Machine-learning estimates, not calculations

## zinc blende SiGe in F-43m, no. 216, Zn–B defect pair (Zn_Si–B_Ge), alloy with ordered site occupancy
ML-predicted HSE06 hybrid DFT results
binding energy E_b (n-type limit, E_F = E_c, positive means attraction): -0.74 eV

## wurtzite GaN in P63mc, Ge on Ga's site next to Zr on Ga's site
ML-predicted HSE06 hybrid DFT results
binding energy E_b (E_F = E_v + E_g/2, positive means attraction): -0.42 eV

## HfO2 in Pca21, Ru migration by the interstitial mechanism, polar orthorhombic, charge +2
estimated r2SCAN meta-GGA results
migration barrier: 2.98 eV

## α-calcium fluoride, O–In defect pair (O_F–In_Ca)
surrogate HSE06 hybrid DFT results
binding energy E_b (In_Ca (q = +1) + O_F (q = +1) ⇌ (In_Ca-O_F) (q = +2), positive means attraction): -0.31 eV

## bixbyite yttria, diffusion of interstitial Ba, doubly positive
surrogate r2SCAN meta-GGA results
migration barrier: 1.81 eV

## 4H-silicon carbide in P6₃mc, no. 186, N–In defect pair (Nᵢ–In_Si)
ML-HSE06 hybrid DFT results
remark: shallow levels aren't counted
(0/−1) acceptor level above the valence band: 1.71 eV

## sinoite (disilicon dinitride oxide), Fe–Cl defect pair (Feᵢ–Cl_O)
ML-HSE06 hybrid DFT results
binding energy E_b (Cl_O (q = +1) + Feᵢ (q = +1) ⇌ (Cl_O-Feᵢ) (q = +2), positive means attraction): -0.92 eV

## wurtzite aluminum nitride, Ge–Cl defect pair (Ge_Al–Cl_N)
ML-HSE06 hybrid DFT results
remark: shallow levels aren't counted
(+3/+1) transition level above the valence band: 2.91 eV